Surrogate-model predictions

crystal  method  remark  result
Pb(111)/β-NaFeO2-structured MgSiN2(100) interface  ML-r2SCAN+rVV10  this method failed its lab check  separation work 0.97 J m-2
LaMg(100) on top of hexagonal Co(0001)  ML-r2SCAN+rVV10  -  ideal work of separation (W_sep) 3.1 J m-2
ScAl3(110) on top of CuGaSe2(110)  ML-r2SCAN+rVV10  this method failed a lab check: work of separation  ideal work of separation (W_sep) 1.74 J m-2
Ti(0001) on ZnTiO3(10−14) (ilmenite structure)  ML-r2SCAN+rVV10  this method failed a lab check: a work of adhesion's change between two substrates  separation work 3.53 J m-2